Values estimated by a neural network for known or invented materials (not calculations).

Calculations on Nb3In on diamond(110) with ML-r2SCAN yield an interfacial energy σ of 3.1 J m⁻².
With ML-r2SCAN, we obtain for TaAl3 deposited on ZnO (000-1) an interfacial energy σ of -3.4 J m⁻².
Calculations on TaNi3 deposited on InGaAs2 (001) with ML-r2SCAN yield an interfacial energy σ of 1.0 J m⁻².
Calculations on Ti3AlC2 on GaP(001) with ML-r2SCAN yield an interfacial energy σ of -1.0 J m⁻².
With ML-r2SCAN, we obtain for Mg2Y deposited on InAlP2 (110) an interfacial energy σ of -1.1 J m⁻².
Calculations on Hf2Si deposited on β-Ga2O3 (100) with ML-r2SCAN yield an interfacial energy σ of -2.9 J m⁻².
Calculations on SnP3 on ZnO(0001) with ML-r2SCAN yield an interfacial energy σ of 0.8 J m⁻².
With ML-r2SCAN, we obtain for Nb3In deposited on GaSb (001) an interfacial energy σ of 0.6 J m⁻².
Calculations on ZrAl3 on 6H-SiC(000-1) with ML-r2SCAN yield an interfacial energy σ of 1.8 J m⁻².
Calculations on RuZn3 on In2AsP(110) with ML-r2SCAN yield an interfacial energy σ of 0.8 J m⁻².
With ML-r2SCAN, we obtain for TaNi3 deposited on CdSe (000-1) an interfacial energy σ of 1.1 J m⁻².
With ML-r2SCAN, we obtain for Yb deposited on AlGaSb2 (001) an interfacial energy σ of -2.1 J m⁻².
With ML-r2SCAN, we obtain for Na deposited on β-Ga2O3 (100) an interfacial energy σ of -2.3 J m⁻².
Calculations on PdCu3 on CdTe(110) with ML-r2SCAN yield an interfacial energy σ of 0.8 J m⁻².
Calculations on PdTe deposited on AlAs (001) with ML-r2SCAN yield an interfacial energy σ of 0.6 J m⁻².
With ML-r2SCAN, we obtain for TaRh3 on Si(001) an interfacial energy σ of -0.6 J m⁻².
With ML-r2SCAN, we obtain for ZrSi2 deposited on GaSb (001) an interfacial energy σ of 0.4 J m⁻².
Calculations on Pt deposited on AlAs (001) with ML-r2SCAN yield an interfacial energy σ of -1.8 J m⁻².
Calculations on Zn deposited on CdTe (110) with ML-r2SCAN yield an interfacial energy σ of 0.5 J m⁻².
With ML-r2SCAN, we obtain for LaRh3 on Ge(110) an interfacial energy σ of -0.7 J m⁻².
Calculations on LaSi2 deposited on AlN (0001) with ML-r2SCAN yield an interfacial energy σ of 1.5 J m⁻².
With ML-r2SCAN, we obtain for Fe2CuGe2 deposited on GaAs (001) an interfacial energy σ of 1.4 J m⁻².
Calculations on Ti4P3 deposited on 3C-SiC (001) with ML-r2SCAN yield an interfacial energy σ of 2.2 J m⁻².
With ML-r2SCAN, we obtain for Nb3Te4 on GaAs(110) an interfacial energy σ of 0.8 J m⁻².